Estimated by a model fitted to DFT

3C-silicon carbide in #216, tungsten–vacancy pair moving on the silicon sublattice, q = +3; ML-r²SCAN; migration barrier 5.39 eV